Machine-learning estimates, not calculations

Calculations on orthorhombic Cr3C(001) deposited on rhombohedral NiS(11-20) with surrogate r2SCAN+rVV10 yield a work of separation W_sep of 4.07 J m⁻².